Output of a DFT surrogate.

With ML-r2SCAN+rVV10, we obtain for RaAc5Sb2Te4 in P4/mmm an enthalpy of formation of -1.73 eV per atom.
Calculations on AgMnO2 in Cmcm with ML-r2SCAN+U yield an enthalpy of formation of -1.38 eV per atom.